Estimates, from a fitted model

For each compound: ML-estimated formation enthalpy [eV/atom]; ML-estimated mean atomic volume [Å³ per atom]
Zn3SeS2, -1.00 20.7
In4Sr3O9, -2.35 14.52
TbBrO, -3.27 20.0
KSi13, -0.04 19.78
TeSO5, -1.28 13.69
HfF2, -3.06 12.95
Y6Zn4S13, -1.91 23.1
Sn3Nd5O, -1.38 27.0
Lu4CuIr4WO18, -2.14 11.84
orthorhombic Ga2GeO4Br2 (space group No. 62), -1.81 19.13
VCl, -1.16 18.30
VZr, -0.05 18.51
W5GaLa3O, -0.47 20.3
Nb5Sn3, -0.27 19.17
ordered Ba0.5Ca0.5O, -3.05 17.48
Sm5N3, -1.35 20.4
Bi0.14Gd0.86AsO4, -2.48 13.46
monoclinic SrH2O2 (space group No. 14), -2.01 11.77
SiTi3, -0.52 15.87
ScH3, -0.52 7.72
Sc3RbS5, -2.10 23.0
MgH4Br2O2, -1.36 14.37
BaNdHfTeCl7, -2.32 28.5
Ce2CrN3, -1.56 13.50